compound & symmetry & case & method & ionization potential [eV] \\
\hline
MgHfN2(110) & Pnma & - & ML-DFT-r2SCAN & 4.6 \\
Li2SiO3(100) & Cmc21 & - & ML-DFT-r2SCAN & 6.3 \\
K2Th2Se5 & Cmc21 & (110) surface & ML-DFT-r2SCAN & 4.8 \\
CaBe2As2(10-11) & P-3m1 & - & ML-DFT-r2SCAN & 3.9 \\
Sr2BiSbO6 & C2/m & (111) surface & ML-r²SCAN+rVV10 & 5.5 \\
Sc2MgSe4 & Imma & (110) surface & ML-r²SCAN+rVV10 & 5.8 \\
GeMoSe5(011) & P1 & - & ML-r²SCAN+rVV10 & 5.5 \\
Fr2Ta2WTeO12(201) & C2/m & - & ML-DFT-r2SCAN & 5.2 \\
C14H20N2O3S(010) & P-1 & - & ML-r²SCAN+rVV10 & 5.2 \\
Sr2(SeO4)2·H2O(01-11) & P3121 & - & ML-DFT-PBEsol & 7.1 \\
Na3AsSe4(100) & I-43m & - & ML-r²SCAN+rVV10 & 5.8 \\
KPd2O3(01-12) & R-3m & - & ML-r²SCAN+rVV10 & 3.7 \\